Estimated by a model fitted to DFT

P-6m2 MoC(10-11) on P63mc CdSe(11-20) by ML-predicted r²SCAN+rVV10 (remark: this method failed a lab check: work of separation) → separation work 1.6 J m⁻²
I4/m Nb5Se4(100) on Pmc21 ScAlN2(110) [wurtzite (10-10)] by ML-predicted r²SCAN+rVV10 (remark: this method failed a lab check: work of separation) → separation work 1 J m⁻²
cubic PbS(110) with a cubic PbSe(100) overlayer by ML-predicted r²SCAN+rVV10 → separation work 0.4 J m⁻²
tetragonal Ba<sub>3</sub>SiO<sub>5</sub>(110) with a hexagonal Pt<sub>2</sub>Ge(11-21) overlayer by ML-predicted r²SCAN+rVV10 (remark: this method failed a lab check: work of separation) → separation work 1.6 J m⁻²
trigonal SrMg<sub>2</sub>N<sub>2</sub>(0001) with a rhombohedral RbDyS<sub>2</sub>(10-11) overlayer by ML-predicted r²SCAN+rVV10 → separation work 0.6 J m⁻²
tetragonal Nb<sub>4</sub>O<sub>5</sub>(100) with a trigonal HfTe<sub>2</sub>(0001) overlayer by ML-predicted r²SCAN+rVV10 → separation work 1.3 J m⁻²
Fm-3m Li2S(111) on Fm-3m CaF2(110) by ML-predicted r²SCAN+rVV10 → separation work 0.6 J m⁻²
rhombohedral Th<sub>3</sub>N<sub>4</sub>(0001) with a cubic Au(111) overlayer by ML-predicted r²SCAN+rVV10 (remark: this method failed a lab check: work of separation) → separation work 1.4 J m⁻²